- yttrium orthovanadate (100) covered by Pt3Sn (111): ML-r2SCAN+rVV10 (remark: this method failed a lab check) ideal work of separation 0.69 J m-2
- lithium niobate (11−20) covered by copper (111): ML-r2SCAN+rVV10 (remark: this method failed a lab check) ideal work of separation 0.87 J m-2
- tungsten disilicide (110) covered by Pt3Sn (111): ML-r2SCAN+rVV10 (remark: this method failed a lab check) ideal work of separation 3.58 J m-2
- lithium niobate (11−20) covered by potassium (110): ML-r2SCAN+rVV10 (remark: this method failed a lab check) ideal work of separation 0.71 J m-2
- molybdenum disilicide (101) covered by iridium (111): ML-r2SCAN+rVV10 (remark: this method failed a lab check) ideal work of separation 4.66 J m-2
- thorium dioxide (110) covered by cobalt aluminide (110): ML-r2SCAN+rVV10 (remark: this method failed a lab check) ideal work of separation 1.10 J m-2
- bixbyite-type indium oxide (110) covered by molybdenum (110): ML-r2SCAN+rVV10 (remark: this method failed a lab check) ideal work of separation 2.60 J m-2
- molybdenum disilicide (001) covered by tungsten (110): ML-r2SCAN+rVV10 (remark: this method failed a lab check) ideal work of separation 4.87 J m-2
- Pt3Sn(111) on MoB(112) (α-MoB structure): ML-r2SCAN+rVV10 (remark: this method failed a lab check) ideal work of separation 3.51 J m-2
- magnesium orthosilicate (100) covered by silver (111): ML-r2SCAN+rVV10 (remark: this method failed a lab check) ideal work of separation 0.77 J m-2
- diplatinum silicide (112) covered by cobalt aluminide (110): ML-r2SCAN+rVV10 (remark: this method failed a lab check) ideal work of separation 3.54 J m-2
- Ca(001) on Y2SiO5(001) (X2 oxyorthosilicate structure): ML-r2SCAN+rVV10 (remark: this method failed a lab check) ideal work of separation 1.10 J m-2
- dimolybdenum nitride (101) covered by lead (111): ML-r2SCAN+rVV10 (remark: this method failed a lab check) ideal work of separation 1.70 J m-2
- Pt3Sn(111) on C-ended WC(0001) (tungsten carbide structure): ML-r2SCAN+rVV10 (remark: this method failed a lab check) ideal work of separation 3.85 J m-2
- Li-terminated lithium aluminate (101) covered by palladium (111): ML-r2SCAN+rVV10 (remark: this method failed a lab check) ideal work of separation 0.80 J m-2
- Pt3Sn(111) on Ni2B(112) (CuAl2 structure): ML-r2SCAN+rVV10 (remark: this method failed a lab check) ideal work of separation 3.52 J m-2